ML-r2SCAN+U gives a (011)-oriented surface of ZrVSi2Ge2O12 (P2) a surface energy per unit area of 1.20 J/m2.
ML-DFT (r2SCAN) gives a (0001)-oriented surface of Y3Cu2AgSb3 (P6_3/mmc) a surface energy per unit area of 1.06 J/m2.
ML-r2SCAN+rVV10 gives the (112) surface of Pt4Zn3Al (I4/mmm) a surface energy per unit area of 1.99 J/m2.
ML-DFT-PBEsol predicts that a (001)-oriented surface of CaNi4As2 (P4/n) has a surface energy per unit area of 1.25 J/m2.
ML-DFT (r2SCAN) predicts that the (11-1) surface of BaBi2F8 (C2/m) has a surface energy per unit area of 0.38 J/m2.
ML-DFT (r2SCAN) gives a (001)-oriented surface of EuAg2Si2 (I4/mmm) a surface energy per unit area of 1.26 J/m2.
ML-DFT (r2SCAN) predicts that a (120)-oriented surface of PtO2 (P4_2/n) has a surface energy per unit area of 1.43 J/m2.
ML-DFT (r2SCAN) predicts that a (111)-oriented surface of La7Sb2Br6 (Fm-3m) has a surface energy per unit area of 0.39 J/m2.
ML-DFT (r2SCAN) gives a (021)-oriented surface of LiSbO3 (P2/c) a surface energy per unit area of 1.09 J/m2.
ML-r2SCAN+rVV10 predicts that a (113)-oriented surface of LaCu2Ga2 (P4/nmm) has a surface energy per unit area of 1.46 J/m2.
ML-r2SCAN+rVV10 gives the (0001) surface of Zn3Sn2Te12Pb7 (P-3c1) a surface energy per unit area of 0.29 J/m2.
ML-DFT-PBEsol predicts that the (0001) surface of Ga7Ge2 (P-3c1) has a surface energy per unit area of 0.50 J/m2.